Estimates, from a fitted model

Columns: ML-estimated static dielectric constant; ML-estimated formation enthalpy [eV/atom]; ML-estimated melting point [K]; ML-estimated thermal conductivity [W m⁻¹ K⁻¹]
Na6W6Te2O25: 12 -2.08 1052 1.45
NaTeBi2PO5: 29 -1.67 1090 1.19
ZnCaO2: 14 -2.52 1925 4.69
BaVO2N (I4/mcm): 16 -2.32 1550 2.43
Li2S2 (Immm): 9 -1.13 922 2.46
K2MgP2TeO10: 7.5 -2.35 1307 1.92
Ba5Nb2P2O15: 14 -3.18 1818 1.54
Pt4Si2O7(OH)2: 7.7 -1.42 1199 8.5
GaAs0.99N0.01: 13 -0.40 1433 22.2
MnCoF6 (R-3): 6.0 -2.43 897 2.79
Na0.91Ag1.09MoO4: 8 -1.65 971 1.20
La2Ti2GeO9: 32 -3.27 1749 1.70
Ba1.48Eu0.52CdO4: 19 -2.44 1724 1.92
C4PbNb4S15: 17 -0.50 1000 1.66
Ge0.1Sn0.9O2: 13 -1.97 1900 37.0
BiRhTeO6: 20 -1.18 1435 4.40